Formula; Space group; Method; Remark; Result
Ba2Si4Te3S7; C2, monoclinic; ML-r2SCAN+rVV10; -; isotropic average of the lattice thermal conductivity tensor at 300 K without isotopic disorder (phonon Boltzmann equation, r2SCAN meta-GGA) 0.7 W/m-K
crystalline Hf3ZrC4/a-Al2O3 gate stack; -; ML-r²SCAN; "a learned potential made the glass; this method failed a lab check"; effective work function 4.6 eV